Neural-network predictions for real and hypothetical materials (not simulated directly)

* Ca8GaGe2 (space group C2/m, no. 12): ML-r2SCAN meta-GGA plasma energy ħω_p 1.72 eV
* La3Mg4Cu4 (space group Immm, no. 71): ML-r2SCAN meta-GGA plasma energy ħω_p 3.36 eV
* Ba4Ca7Y4ScPt4 (space group Amm2, no. 38): ML-r2SCAN meta-GGA plasma energy ħω_p 1.62 eV
* Bi4Rh2CuAu (space group R-3m, no. 166): ML-r2SCAN meta-GGA plasma energy ħω_p 5.33 eV
* Mg3Ni4P4 (space group Immm): ML-r2SCAN meta-GGA plasma energy ħω_p 3.66 eV
* CaYRh (space group I4mm, no. 107): ML-r2SCAN meta-GGA plasma energy ħω_p 2.93 eV
* HfZr2Rh3 (space group Immm): ML-r2SCAN meta-GGA plasma energy ħω_p 3.65 eV
* Zn3V3Sn (space group P63/mmc, no. 194): ML-r2SCAN meta-GGA plasma energy ħω_p 1.94 eV